Machine-learning estimates, not calculations

Compound, Functional, Remark, Work of separation [J/m²]
Sn(100) in contact with RhSi(110), ML-predicted r2SCAN+rVV10, "this method has passed no lab check, and failed one on pairs that react", 1.5